Calculated results with some random noise added

* monoclinic HfO2 (P21/c), Mg on Hf's site next to interstitial Cu: approximate HSE (remark: the host may rearrange around Mg_Hf(+2)) binding energy (positive if they attract) (Fermi level at the host's own trapped hole's level) -0.56 eV